Estimated by a model fitted to DFT

- MgCu2 (111)/Cr (111) interface: ML-estimated r²SCAN+rVV10 W_sep 3.2 J/m^2
- YPt3 (110)/PdTe2 (0001) interface: ML-estimated r²SCAN+rVV10 W_sep 2.3 J/m^2
- Pm-3m TiRe(100) on Fd-3m Si(100): ML-estimated r²SCAN+rVV10 (remark: this method failed a lab check: work of separation) W_sep 5.2 J/m^2
- SrCN2 (01-12)/SrTa2O6 (100) interface: ML-estimated r²SCAN+rVV10 W_sep 1.1 J/m^2